At the ML-HSE06 on a learned potential's paths level, Cu_i diffusion in Cu2SiS3 (Cc, No. 9) (ion charge: 1, path: the easiest) shows a migration barrier Em of 0.15 eV.

According to ML-r2SCAN, AuZr (P4/nmm, No. 129) has a B0 of 141 GPa.

At the ML-r2SCAN level, Nb7B4N4 (Immm) (remark: without LO-TO splitting) shows an ω_max(Γ) of 726 cm^-1.

At the ML-HSE06, on the structure from r²SCAN+U level, ScCu(SO4)F (P-1, No. 2) shows an ion-clamped dielectric constant from the HSE06 hybrid functional of 3.08.

At the ML-r2SCAN level, Ca2BiSbO6 (R3) shows a predicted band gap of 3.19 eV.

At the ML model of a dielectric-dependent hybrid + spin-orbit coupling level, β-Al0.5Ga1.5O3/β-Al1.25In0.5Ga0.25O3 on β-Ga2O3(001) (remark: this method failed a lab check) shows a conduction band discontinuity ΔEc (positive if higher in the second layer) of 0.07 eV.

At the ML model of a dielectric-dependent hybrid + spin-orbit coupling level, a SrHfO3/KSbO3 heterostructure, coherently strained to (001)-oriented LSAT (remark: this method failed a lab check) shows a conduction band discontinuity ΔEc (positive if higher in the second layer) of -4.04 eV.

According to ML-r2SCAN, In3Bi3PdRuPt2Au2 (P4/mmm, No. 123) has an unscreened plasma frequency of 5.06 eV.

According to ML-HSE06, Tl4HfS8 (R3m) has a high-frequency relative permittivity of 7.87.

At the ML-HSE06 level, Na2BeSiO4 (I-4, No. 82) (remark: without LO-TO splitting) shows an ω_max(Γ) of 988 cm^-1.

According to ML-HSE06, SrTe2 (I4/mcm) has a high-frequency relative permittivity of 7.58.

At the ML-r2SCAN level, amorphous Si0.93Mg0.07O1.93 (remark: a learned potential made the glass) shows a predicted E_gap (incl. tail states) of 4.91 eV.

According to ML-HSE06, the HgAl4As4S(11-20) surface (R3m, No. 160) (from the bulk band edges) has an E_vac − E_VBM of 5.74 eV.

According to ML-r²SCAN with HSE06 band edges, the Pd2Ga/CdZnTe2(001) interface (remark: this method failed a lab check) has an n-type SBH of 0.73 eV.

According to ML-r²SCAN+rVV10 with HSE06 band edges, Pm-3m RbCaF3(100) on Fd-3m Si(100), fit 3 has a valence band discontinuity ΔEv (positive if higher in the film) of -5.48 eV.

At the ML-HSE06 level, N substituting for O (N_O) in LuTaO4 (P2/c, No. 13) (remark: further charges may be stable) shows an ε(1+/0) − Ev of 1.77 eV.